Output of a DFT surrogate for materials that may not exist.

According to ML-r2SCAN+rVV10 with HSE06 band edges, an As(0001) (R-3m) contact on In2O3(100) (Ia-3) (remark: this method failed a lab check) has a Schottky barrier height for electrons of -0.30 eV.
According to ML-r2SCAN meta-GGA, amorphous Ti21Se79 (remark: a learned potential made the glass) has a static dielectric constant of 14.2.
According to ML-r2SCAN meta-GGA, crystalline LaYN2 deposited on a-HfO2, interfacial oxygen 2 nm⁻² (remark: a learned potential made the glass) has an unrelaxed work of separation of 3.33 J/m².
According to ML-r2SCAN+rVV10, amorphous Te45Ga34Ta21 (remark: a learned potential made the glass) has a ρ of 7.20 g/cm³.
At the ML-r2SCAN with HSE06 band edges level, Rh on Sr's site in Sr7Zr(BO3)6 in R-3 (remark: further charges may be stable) shows an acceptor ionization energy (0/−) of 3.68 eV.
At the ML-r2SCAN+rVV10 level, Ag(111) on GaPO4(01−12) (berlinite structure) (remark: this method failed a lab check) shows a reversible work per unit area to separate the interface into two free surfaces of 0.68 J/m².
According to ML-r2SCAN+rVV10, Pb2BaO2Cl2 in C2/m, #12 has a CBM effective mass of 0.60 m0.
According to ML-r2SCAN+rVV10 with HSE06 band edges, the Hf2N2S(01-11) (P-3m1)/ScAl3N4(010) (Cm) [wurtzite (11-20)] heterointerface has a valence band offset ΔEv (positive if lower in the substrate) of 1.46 eV.